These calculated values have been blurred a little, so none is exact

We ran approximate HSE06 on a complex of a vacant Ga site and an extra, interstitial H atom in InGaZnO4 (space group P2/m) (an ordered alloy) (remark: v_Ga can rearrange into a lower defect) and found that its binding energy (positive if they attract) (Fermi level at the conduction band's bottom) is 2.88 eV.

When the first-neighbour pair formed by N on the O sublattice and Sr on the Hf sublattice in Hf0.5Zr0.5O2 in hafnia's polar orthorhombic form, with Hf and Zr in alternate (001) planes is calculated with approximate HSE06 (remark: the host may rearrange around N_O–Sr_Hf(+6); N_O–Sr_Hf(+6) may not be converged; the host may rearrange around N_O(+7); N_O(+7) may not be converged; the host may rearrange around Sr_Hf(+2)), the binding energy evaluated at the host's own trapped hole's level is 0.31 eV.

When F on the O site paired with Zr replacing an Al atom in alpha-Al2O3 is calculated with approximate HSE06 (remark: some electrons of F_O–Zr_Al(-3) may be the host's own), the thermodynamic charge transition level (-2/-3) from the valence band is 7.54 eV.

We ran approximate HSE06 on the nearest-neighbour pair of substitutional B on the N site and a single Mg atom replacing B in h-BN (space group P63/mmc) and found that its binding energy for B_N(0) + Mg_B(-1) → B_N–Mg_B(-1) is 1.98 eV.